Learned estimates of DFT results (not simulated directly):

| Compound | Symmetry | Method | Remark | Result |
|---|---|---|---|---|
| Bi14MoO24 | P1 | ML-r2SCAN meta-GGA | - | modulus of elasticity in shear 24.2 GPa |
| film of AuCu on 3C-SiC(110) | - | ML-r2SCAN with HSE06 band edges | this method failed a lab check | Schottky barrier Φ<sub>n</sub> 0.55 eV |
| Ca2V2O7·2H2O | P-1 | ML-r2SCAN meta-GGA | - | effective mass of electrons 11.5 m_e |
| Sc<sub>5</sub>ON<sub>4</sub> | I4/m | ML-r2SCAN meta-GGA | - | predicted E<sub>gap</sub> 0.00 eV |
| Ti<sub>3</sub>V<sub>3</sub>Ir<sub>2</sub> | R32 | ML-r2SCAN meta-GGA | - | modulus of elasticity in shear 86 GPa |
| K<sub>3</sub>Ga<sub>4</sub>SbPt<sub>5</sub> (010) | P2/c | ML-r2SCAN meta-GGA | - | E<sub>vac</sub> − E<sub>F</sub> 2.97 eV |
| FeGa<sub>15</sub>Sb<sub>12</sub>As<sub>4</sub> | Pmma | ML-r2SCAN+rVV10 | - | predicted E<sub>gap</sub> 0.00 eV |
| RbAs (101) | P2<sub>1</sub>2<sub>1</sub>2<sub>1</sub> | ML-r2SCAN meta-GGA | - | ionization energy 1.82 eV |